Machine-learning estimates for known or invented materials (not simulated directly)

We ran ML-r²SCAN+rVV10 on the (20-1) surface of BeZn4Te5 [P21] and found that its surface energy is 0.43 J/m2.
When actinium (111) (Fm-3m)/strontium selenide (100) (Fm-3m) is calculated with ML-r²SCAN+rVV10 with HSE06 band edges (remark: this method failed a lab check), the electron barrier is 0.17 eV.
We ran ML-r²SCAN+rVV10 on Ca2OBrF [P3m1, no. 156] and found that its formation energy is -3.27 eV/atom.
We ran ML-DFT-r2SCAN on AuAg2Zn [P4/mmm, no. 123] and found that its plasma frequency is 8.48 eV.
We ran ML-r²SCAN+rVV10 on LaY3S12 [P2_1/c, no. 14] and found that its electron effective mass is 0.70 m_e.
When Sb and Co on each other's sites in Sc4Co5Sb [R-3m] (charge: 0) is calculated with ML-r²SCAN+rVV10, the energy to exchange two nearby atoms is 1.98 eV.
When In0.4375Ga0.5625Sb/In0.4375Al0.5625As0.6875Sb0.3125 on Al0.5625Ga0.4375Sb(001) is calculated with ML-HSE06 + spin-orbit coupling (remark: this method failed a lab check), the electron barrier from the first layer into the second is 0.00 eV.
We ran ML-DFT-r2SCAN on the (101) surface of VReB4 [Pmma, no. 51] and found that its surface energy is 3.27 J/m2.
When P on Al's site in InAl3P4 [P-43m] (in the growth that favours it most) is calculated with ML-r²SCAN with HSE06 band edges (remark: further charges may be stable), the formation energy with Fermi level in mid gap is 1.73 eV.
We ran ML-DFT-r2SCAN on TiPd2NiAl4 [R-3m] and found that its bulk modulus is 149 GPa.
When the (001) surface of K2ScF5 [Pnma, no. 62] (from the bulk band edges) is calculated with ML-r²SCAN+U, the ionization potential is 7.20 eV.
When Pt4Sn [I4/m, no. 87] is calculated with ML-DFT-r2SCAN, the plasma energy in r2SCAN is 5.12 eV.
When SrCaSi [F-43m, no. 216] is calculated with ML-DFT-r2SCAN, the bulk modulus is 34.4 GPa.
When the (100) surface of Zn3TeSe2 [Imm2, no. 44] is calculated with ML-DFT-r2SCAN, the ionization potential is 5.76 eV.
We ran ML-r²SCAN+rVV10 with HSE06 band edges on the niobium pentoxide (001) (C2/c)/gallium arsenide (110) (F-43m) interface and found that its valence offset (film less substrate) is -3.57 eV.
We ran ML-r²SCAN+rVV10 on N44H26 [P-4m2, no. 115] and found that its hole mass is 15.7 m_e.
We ran ML-r²SCAN with HSE06 band edges on the β-Ga2O3 (100)/ZrNi3 interface (remark: this method failed a lab check) and found that its electron barrier is 0.23 eV.
We ran ML-r²SCAN+rVV10 with HSE06 band edges on P63/mmc Ti2AlN(10-10) on Fm-3m KF(100) (remark: this method failed a lab check) and found that its electron barrier is 1.42 eV.
When Sr3P4 (100) (Fdd2)/NbPd3 (001) (I4/mmm) is calculated with ML-r²SCAN+rVV10 (remark: this method failed a lab check), the work of separation is 2.63 J/m².
We ran ML-DFT-r2SCAN on Ga2Sn2SbAsPt16 [P-4m2, no. 115] and found that its plasma frequency is 2.29 eV.
We ran ML-DFT-HSE06 on KBaInMoO6 [F-43m] and found that its electronic permittivity is 4.46.
When Rb2TcI2Cl4 [I4/mmm, no. 139] is calculated with ML-r²SCAN+rVV10, the shear modulus is 7.8 GPa.
We ran ML-r²SCAN+rVV10 on amorphous Sn10As4Te46S40 (remark: a learned potential made the glass) and found that its formation energy is -0.01 eV/atom.
We ran ML-r²SCAN with HSE06 band edges on the indium phosphide (001)/V2B3 interface (remark: this method failed a lab check) and found that its electron barrier is 0.36 eV.
When the ML h-BN/ruthenium dioxide (110) interface is calculated with ML-r²SCAN+rVV10 with HSE06 band edges (remark: this method failed a lab check), the electron barrier is 3.91 eV.
We ran ML-r²SCAN+rVV10 on C6H18ClN3O7Se [P31c, no. 159] and found that its electron effective mass is 2.52 m_e.
We ran ML-DFT-r2SCAN on the (201) surface of Sr2Y2O5 [Cmce, no. 64] and found that its surface energy is 1.06 J/m2.
We ran ML-r²SCAN+rVV10 with HSE06 band edges on Cl on O's site in C18H32CdN6O8 [C2] (remark: further charges may be stable) and found that its transition level above valence band (+1/0) is 3.13 eV.
When Ba4AsN [P2/m] is calculated with ML-r²SCAN+rVV10, the shear modulus is 5.4 GPa.
When amorphous nickel-phosphorus (89 at.% Ni and 11 at.% P) is calculated with ML-DFT-r2SCAN (remark: a learned potential made the glass), the formation energy is -0.05 eV/atom.
When In0.4375Ga0.5625As/Al0.25Ga0.75As0.8125P0.1875 on GaAs(001) is calculated with ML-HSE06 + spin-orbit coupling (remark: this method failed a lab check), the electron barrier from the first layer into the second is 0.62 eV.
We ran ML-r²SCAN with HSE06 band edges on the point defect N(O) in lanthanum selenite [Pnma, no. 62] (remark: further charges may be stable) and found that its transition level above valence band (0/-1) is 1.91 eV.